Learned estimates of DFT results for real and hypothetical materials.

Task: estimate the ML-r2SCAN result for BaRhAgIn in R3m.
Answer: stiffness matrix element C12 50 GPa

Task: estimate the ML-r2SCAN result for TiRh4Al2Si in P4/mmm.
Answer: stiffness matrix element C12 148 GPa

Task: estimate the ML-r2SCAN result for LaCo2GeN in Cmcm.
Answer: stiffness matrix element C12 82 GPa

Q: What does ML-r2SCAN give for Ca3Mg3S2O12 in C2/m?
A: The stiffness matrix element C12 is 78 GPa.